Estimates for ideal, clean interfaces

{"compound": "hexagonal VB2(10-11)/full-Heusler Co2FeAl(100) interface", "method": "ML-predicted r²SCAN+rVV10", "work of separation [J/m²]": 4.2}
{"compound": "Ibam V6Si5(011) on R-3m Ge4As2Te7(0001)", "method": "ML-predicted r²SCAN+rVV10", "remark": "this method failed a lab check: work of separation", "work of separation [J/m²]": 1.4}
{"compound": "cubic YPd3(100)/tetragonal Sn(110) interface", "method": "ML-predicted r²SCAN+rVV10", "work of separation [J/m²]": 3}
{"compound": "Pnma TiB(101) on P4/nmm TaMoN(001)", "method": "ML-predicted r²SCAN+rVV10", "work of separation [J/m²]": 3}
{"compound": "P63/mmc Zn(0001) on Fddd Ag2SO4(001)", "method": "ML-predicted r²SCAN+rVV10", "remark": "this method failed a lab check: work of separation", "work of separation [J/m²]": 0.9}
{"compound": "Cmcm KCuO2(110) on C2/c ZnSiO3(100)", "method": "ML-predicted r²SCAN+rVV10", "work of separation [J/m²]": 1.1}
{"compound": "tetragonal V3B2(100)/monoclinic Ba2ZnO3(001) interface", "method": "ML-predicted r²SCAN+rVV10", "remark": "this method failed a lab check: work of separation", "work of separation [J/m²]": 2.2}
{"compound": "TiSi2(010) [Cmcm]/tetragonal Ti3Ge(110) interface", "method": "ML-predicted r²SCAN+rVV10", "work of separation [J/m²]": 4}
{"compound": "orthorhombic CoAsS(010)/tetragonal Sr3Ti2O7(001) interface", "method": "ML-predicted r²SCAN+rVV10", "work of separation [J/m²]": 0.7}
{"compound": "trigonal Ti3O(10-10)/hexagonal Nb3S4(10-10) interface", "method": "ML-predicted r²SCAN+rVV10", "work of separation [J/m²]": 2.4}
{"compound": "monoclinic ZrTe3(001)/GdFeO3-type SrRuO3(010) interface", "method": "ML-predicted r²SCAN+rVV10", "work of separation [J/m²]": 0.9}
{"compound": "R-3m SrSn2As2(0001) on R-3m KLaTe2(01-12)", "method": "ML-predicted r²SCAN+rVV10", "remark": "this method failed a lab check: work of separation", "work of separation [J/m²]": 0.3}